Learned estimates of DFT results for possibly hypothetical materials (not calculations)

ML-r2SCAN+rVV10 gives monoclinic bismuth diselenide (C2/m, no. 12) (absolute temperature 300 K) a lattice thermal conductivity κ_pure of isotopically pure material of 1.5 W/m-K.
ML-HSE06 + spin-orbit coupling predicts that a MgS/In0.125Al0.875As0.6875P0.3125 heterostructure on a (001) GaAs substrate (remark: this method failed a lab check) has a VBO (MgS relative to In0.125Al0.875As0.6875P0.3125) of -2.1 eV.
ML-r2SCAN with hybrid band edges gives a-Ta0.6Si0.4O2.3 in contact with Si3Ge (remark: a learned potential made the glass; this method failed a lab check) a conduction-edge offset (barrier for electrons) of 1.1 eV.
ML-DFT-HSE06 predicts that orthorhombic BaScCuS3(131) surface (Cmcm, no. 63) (from the bulk band edges) has a VBM depth below vacuum of 4.5 eV.
ML-r2SCAN+rVV10 gives Cr3SbI7 (P3m1) a bulk modulus B of 20 GPa.
ML-r2SCAN+rVV10 with HSE06 band edges gives Na(110) on Al2O3(100) (β-gallia structure) an electron Schottky barrier of 1.2 eV.
ML-HSE06 + spin-orbit coupling predicts that an InxGa1−xAs (x = 0.5)/In0.1875Al0.8125As0.5Sb0.5 heterostructure on a (110) In0.9375Al0.0625As substrate (remark: this method failed a lab check) has a CBO (In0.1875Al0.8125As0.5Sb0.5 relative to In0.5Ga0.5As) of 1.3 eV.
ML-DFT-r2SCAN predicts that the (111) surface of YMnTi4 (F-43m) has a specific surface energy of 1.5 J m-2.